Note: every value here is a machine-learned estimate of the named method's result; none was calculated or measured. Some random noise has been added.

If you need the interstitial binding energy (relative to the existing neutral cluster and a distant neutral interstitial, positive if bound) for the Ge4V cluster in Si after capturing interstitial N, surrogate HSE06 gives about 3.3 eV.
Note that the surrogate HSE06 overall cluster binding energy (all species neutral, positive when more stable than the fully separated parts) for the vacancy-dopant cluster TeB2V in silicon is 4.26 eV.
Here the binding energy (energy released when two neutral defects form a neutral pair) for Mg on a host lattice site and an interstitial Pd atom on neighbouring sites in Ge is given by surrogate HSE06 as 1.36 eV.
In this work, the total binding energy (fully separated minus clustered, neutral charge states throughout) for a complex of one vacancy and one P and one Ga on adjoining lattice sites in Si (Fd-3m) at the surrogate HSE06 level is 3.1 eV.
Applied to one Co atom in an interstitial position held at the vacancy-centred Be2V cluster in silicon, surrogate HSE06 gives the interstitial detachment energy (cost of moving the added interstitial far from the cluster, all species neutral) as 2.4 eV.
Our surrogate HSE06 estimate of the interstitial binding energy (relative to the existing neutral cluster and a distant neutral interstitial, positive if bound) for an extra F atom between lattice sites trapped by a vacancy with four Sn on neighbouring lattice sites in Si (Fd-3m) is 1.2 eV.
